Surrogate-model predictions for real and hypothetical materials

Crystal  Space group  Theory  Birefringence at long wavelengths
CaYGaGeO6  I41/a  ML-r2SCAN+rVV10 shifted to the HSE06 gap  0.0164
K2BeSi2O6  Fdd2  ML-r2SCAN shifted to the HSE06 gap  0.0078
CsGeScTe3  P21/m  ML-r2SCAN+rVV10 shifted to the HSE06 gap  0.71
Na2Ca2Ge2O7  R3c  ML-r2SCAN shifted to the HSE06 gap  0.0137